Estimates, from a fitted model

Columns: ML-estimated forbidden gap [electron-volts]; ML-estimated volume per atom [Å³]
Rb3CaP2HO8 | 7.2 15.05
K6Ta3NbS22 | 1.9 25.3
NaInS1.04Se0.96 | 2.6 22.7
Ag2Nb4Se4O19 | 3.0 13.98
MgGe0.6C0.4N2 | 4.4 12.32
HoFe0.72Cr0.28O3 (Pnma, no. 62) | 1.9 11.31
Sm2.91Er0.09Al5S12 | 2.9 20.9
Tb(SeBr)2 | 1.7 29.2
La0.75Nd0.25Cu0.4Te2 | 0.48 29.3
R-3m CsDyO2 | 4.6 18.51
P-1 AlBi2S2BrCl4 | 2.0 26.7
Ga0.98Co0.02N | 3.1 11.46
Cs2AgBi0.31Sb0.69Br6 | 2.1 35.9
Si3Hg3TeCo6O18 | 2.6 12.01
Rb1.85K0.15NbF6 (P-3m1, no. 164) | 2.4 17.12
Ca3Sb0.8V0.2N | 1.0 22.7
SrPt2O3 | 0.9 14.12
Zn1.03Cd1.97P2 | 0.9 20.8
KAu (Pm-3m, no. 221) | 1.8 30.2
KTaSe2O7 | 4.5 15.62
KCe(SO4)2 | 4.0 13.31
HfTl4Te4 | 0.9 32.9
EuFeS3 | 0.8 20.1
Tl0.05Pb0.95Te | 0.32 33.3
Na2SbO3 | 3.1 12.98
PtS0.7O0.3 | 1.0 16.68
Zn0.99In0.01P0.01Se0.99 | 2.6 22.8
MgAl4NiO8 | 4.4 9.40
Ba11Si6O11 | 1.4 23.2
SmTl2P2S7 (P21/c, no. 14) | 2.5 24.9
SrZnSF | 3.0 18.25
Lu0.77Pr0.23SbO4 | 4.1 12.70